Machine-learning estimates, not calculations

- TlAgTe(001) [Pnma] on a SrMg$_{2}$Bi$_{2}$(10-11) [P-3m1] substrate: estimated r2SCAN+rVV10 work of separation 0.67 J/m²